A fitted model's guesses for materials that may not exist:

Compound, Space group, Case, Method, Formation energy before geometry optimization [eV]
AgZn2GaTe4, I-42m, "neutral Zn vacancy defect (Vac_{Zn}), under zinc-rich conditions", ML-r2SCAN+rVV10, 2.4
Sr2MgSi2S7, P-421m, "neutral S vacancy defect (Vac_{S}), under sulfur-rich conditions", ML-r2SCAN meta-GGA, 3.3